Estimated by a model fitted to DFT

{"compound": "diamond cubic silicon", "system": "C_i-Ti_Si associate", "method": "ML-hybrid DFT (HSE06)", "pair binding energy for (Ti_Si-C_i)[0] from Ti_Si[0] + C_i[0] (positive = bound) [eV]": 0.71}
{"compound": "alpha-aluminum oxide", "system": "Te_O-Fe_Al associate", "method": "ML-estimated hybrid DFT (HSE06)", "remark": "shallow levels aren't counted", "double acceptor level (2-/-) above E_v [eV]": 7.29}
{"compound": "hexagonal lanthana", "system": "H_i-Ta_La associate", "method": "surrogate hybrid DFT (HSE06)", "pair binding energy for Fermi level at the conduction band minimum (positive = bound) [eV]": 0.12}
{"compound": "zinc blende ZnS", "space_group": "F-43m, no. 216", "system": "diffusion of zinc-site lanthanum via zinc vacancies, 1- charge state", "method": "ML-estimated DFT (r2SCAN)", "migration barrier [eV]": 1.75}